Surrogate-model predictions for materials that may not exist (not first-principles results)

According to ML-r²SCAN+rVV10 with HSE06 band edges, Zr5Ge3(10-10) on top of BaSnF6(10-10) (remark: this method failed a lab check) has a Schottky barrier to the valence band of 7.05 eV. At the ML-r²SCAN+rVV10 with HSE06 band edges level, ZrC(100) on top of Ba2CdSe3(010) (C2/c) (remark: this method failed a lab check) shows a Schottky barrier to the valence band of 0.92 eV.